Estimates from a network trained on simulations (not simulated directly)

crystal  space group  case  theory  remark  result
PtTe contact to 1L palladium diselenide  -  -  ML-r²SCAN+rVV10 with HSE06 band edges  this method failed a lab check  Schottky barrier height for electrons 1.10 eV
monolayer PdS2 on Re(0001)  -  -  ML-r²SCAN+rVV10  -  unrelaxed separation energy per unit area 3.47 J m-2
Al$_2$As$_3$In  No. 9  -  ML-r2SCAN meta-GGA  -  effective mass of holes 0.52 m_0
Ho$_2$SSe$_2$  No. 62  -  ML-HSE06 hybrid DFT  4f levels left out  predicted band gap E$_g$ 1.14 eV
aluminum arsenide (110) (F-43m)/nickel monosilicide (001) (Pnma)  -  -  ML-r²SCAN+rVV10  this method failed a lab check  interface separation energy 1.59 J m-2
FeCrO2(OH)2  R3m  -  ML-r²SCAN+rVV10  -  shear modulus 54 GPa
glassy 48.7B$_2$O$_3$–25.2Bi$_2$O$_3$–26.1GeO$_2$ (mol%)  -  -  ML-r²SCAN+rVV10  a learned potential made the glass  mass per unit volume 5.02 g/cc
(201) Mo$_2$O$_6$Te surface  No. 136  -  ML-r2SCAN meta-GGA  -  surface formation energy 0.55 J m-2
N$_2$PdZr$_4$  No. 63  -  ML-r2SCAN meta-GGA  -  shear modulus 96 GPa
Mg3CuO4  Pm-3m  (100) surface  ML-BEEF-vdW, on RPBE's structures  -  BEEF-vdW-computed energy of adsorption for OOH 3.90 eV
MnNiPtV  No. 47  -  ML-r2SCAN meta-GGA  -  shear modulus 106 GPa
AgBaCu$_4$P$_5$Ru$_2$  No. 157  -  ML-r2SCAN meta-GGA  -  bare plasma frequency ω$_{pl}$ 3.52 eV